Estimates for ideal, clean interfaces

According to ML-estimated r2SCAN+rVV10, I4/mmm Pt2Si(101) on P63/mcm Hf5Ge3(0001) has a work of separation per unit area of 3.7 J/m². At the ML-estimated r2SCAN+rVV10 level, an orthorhombic Ru2Si(010)/tetragonal CuAu(001) junction shows a work of separation per unit area of 3.75 J/m².